Rough figures, taken from calculations and perturbed at random

{"compound": "diamond cubic Si", "space_group": "Fd-3m", "system": "Au on the Si site paired with interstitial C", "method": "approximate HSE06", "remark": "Au_Si–C_i(+1) can rearrange into a lower defect; Au_Si–C_i can rearrange into a lower defect", "+1/0 level relative to the VBM [eV]": 0.04}
{"compound": "monoclinic ZrO2", "system": "La_Zr-N_O complex", "method": "approximate HSE06", "location of ε(+1/0) above the valence band edge [eV]": 2.46}
{"compound": "sapphire (Al2O3)", "system": "interstitial O atom next to Hf on the Al sublattice", "method": "approximate HSE06", "ε(+2/+1) referenced to the valence band edge [eV]": 1.19}
{"compound": "4H-SiC", "system": "C_i interstitial beside a scandium atom occupying a silicon site", "method": "approximate HSE06", "location of ε(0/-1) above the valence band edge [eV]": 2.26}
{"compound": "β-Ga2O3", "space_group": "C2/m", "system": "S_O substitution", "method": "approximate HSE06", "remark": "S_O(+4) may not be converged; the host may rearrange around S_O(+4)", "+4/+2 level, VBM-referenced [eV]": 1.17}
{"compound": "wurtzite GaN", "space_group": "P63mc", "system": "Mg replacing a Ga atom beside Fe on the Ga site", "method": "approximate HSE06", "transition level for 0/-1 relative to the VBM [eV]": 1.02}
{"compound": "wurtzite AlN", "system": "single Zr atom replacing Al immediately neighbouring B on the Al sublattice", "method": "approximate HSE06", "remark": "some electrons of B_Al–Zr_Al(-2) may be the host's own", "E(-1/-2) − E_VBM [eV]": 5.34}
{"compound": "monoclinic HfO2", "space_group": "P21/c", "system": "nearest-neighbor pair of a S atom occupying an O site and substitutional Nb on the Hf sublattice", "method": "approximate HSE06", "remark": "a level of Nb_Hf–S_O may be missing", "+1/0 thermodynamic level (from VBM) [eV]": 3.38}
{"compound": "hexagonal BN", "system": "nearest-neighbour pair of substitutional C on the N site and C at a site normally held by N", "method": "approximate HSE06", "thermodynamic +1/0 level above the valence band [eV]": 0.93}